{"formula": "PtAl2 on Si(111), with segregated Pt", "xc": "ML-r²SCAN", "interface energy [J/m²]": 0.2}